A fitted model's guesses for materials that may not exist

TiRu6Cr in P4/mmm
functional: ML-r2SCAN
400–700 nm absorption cross section per volume of a sphere in water in the small-particle limit: 7.17 μm²/μm³

MgRhIn5 in P4/mmm
functional: ML-r2SCAN
400–700 nm absorption cross section per volume of a sphere in water in the small-particle limit: 10.9 μm²/μm³

Na8LiIn6Cu3Sn2 in Cm
functional: ML-r2SCAN
400–700 nm absorption cross section per volume of a sphere in water in the small-particle limit: 16.4 μm²/μm³

NiGa2 in Fm-3m
functional: ML-r2SCAN
400–700 nm absorption cross section per volume of a sphere in water in the small-particle limit: 19.0 μm²/μm³

Pt2AuIn2 in P4/mbm
functional: ML-r2SCAN
400–700 nm absorption cross section per volume of a sphere in water in the small-particle limit: 19.8 μm²/μm³

MnGa4Ru in F-43m
functional: ML-r2SCAN
400–700 nm absorption cross section per volume of a sphere in water in the small-particle limit: 10.1 μm²/μm³

Gd2MnCo3 in R-3m
functional: ML-r2SCAN
400–700 nm absorption cross section per volume of a sphere in water in the small-particle limit: 13.7 μm²/μm³

La2Ru3Os in R-3m
functional: ML-r2SCAN
400–700 nm absorption cross section per volume of a sphere in water in the small-particle limit: 11.6 μm²/μm³

Sr2Cr2O7 in Fd-3m
functional: ML-r2SCAN
400–700 nm absorption cross section per volume of a sphere in water in the small-particle limit: 12.0 μm²/μm³

LaPd2Ga in P4/mmm
functional: ML-r2SCAN
400–700 nm absorption cross section per volume of a sphere in water in the small-particle limit: 20.4 μm²/μm³

HfZrSi4Ni9W9 in P3121
functional: ML-r2SCAN
400–700 nm absorption cross section per volume of a sphere in water in the small-particle limit: 10.3 μm²/μm³

Sc2NbNiP4Ru2 in I-4m2
functional: ML-r2SCAN
400–700 nm absorption cross section per volume of a sphere in water in the small-particle limit: 13.7 μm²/μm³